Neural-network predictions for materials that may not exist (not calculations)

ML-r²SCAN+rVV10 run on 1L molybdenum diselenide on a lead(111) electrode finished: unrelaxed work of separation = 0.43 J/m²
ML-r²SCAN+rVV10 run on 1L WSi2N4 on a tungsten(110) electrode finished: unrelaxed work of separation = 0.42 J/m²
ML-r²SCAN+rVV10 run on monolayer ZrS3 on Os(10-10) finished: unrelaxed work of separation = 4.11 J/m²
ML-r²SCAN+rVV10 run on monolayer WSSe (S side down) on PtTe2 finished: unrelaxed work of separation = 0.29 J/m²
ML-r²SCAN+rVV10 run on 1L zirconium nitride chloride on an iridium(100) electrode finished: unrelaxed work of separation = 0.42 J/m²
ML-r²SCAN+rVV10 run on 1L hafnium disulfide on a molybdenum disilicide (110) electrode finished: unrelaxed work of separation = 0.76 J/m²
ML-r²SCAN+rVV10 run on 1L MoSi2N4 on a rhodium(111) electrode finished: unrelaxed work of separation = 0.55 J/m²
ML-r²SCAN+rVV10 run on 1L tin selenide on a hafnium(10-10) electrode finished: unrelaxed work of separation = 4.11 J/m²
ML-r²SCAN+rVV10 run on monolayer MoS2 on RuO2(110) finished: unrelaxed work of separation = 0.41 J/m²
ML-r²SCAN+rVV10 run on 1L molybdenum diselenide on a niobium disulfide electrode finished: unrelaxed work of separation = 0.36 J/m²
ML-r²SCAN+rVV10 run on 1L antimonene on a tantalum nitride (110) electrode finished: unrelaxed work of separation = 2.48 J/m²
ML-r²SCAN+rVV10 run on 1L antimony telluride on a scandium(10-10) electrode finished: unrelaxed work of separation = 5.07 J/m²